- RbRhTe2 (R-3m): ML-r²SCAN + SOC SOC-induced valence-band spin splitting 0.00 meV
- Ag2Pb3ZrS6 (C2/m): ML-r²SCAN + SOC SOC-induced valence-band spin splitting 0.00 meV
- zirconium fluoride (Cmmm): ML-r²SCAN + SOC SOC-induced valence-band spin splitting 0.00 meV
- LiAc4AuO8 (Cmmm): ML-r²SCAN + SOC SOC-induced valence-band spin splitting 0.00 meV
- C16H13N3In4S2 (P-1): ML-r²SCAN + SOC SOC-induced valence-band spin splitting 0.00 meV
- C9H19IP2O2S2Si (Pc): ML-r²SCAN + SOC SOC-induced valence-band spin splitting 4.47 meV
- Tl3Y2AsS6 (C2/m): ML-r²SCAN + SOC SOC-induced valence-band spin splitting 0.00 meV
- C14H15PbNO2 (P21): ML-r²SCAN + SOC SOC-induced valence-band spin splitting 3.06 meV